Machine-learning estimates, not calculations

* alpha-quartz silicon dioxide [P3₂21], Be-on-Si substitution adjacent to an O self-interstitial: ML-hybrid DFT (HSE06) (remark: shallow levels aren't counted) (-/2-) charge transition level below the CBM 3.25 eV